Machine-learning estimates, not calculations

Formula	System	Theory	Complex binding energy for neutral pair from neutral constituents (positive if bound) [eV]
hexagonal GaN	(Ca(Ga)–Hf(Ga)) defect complex	ML-estimated HSE	3.28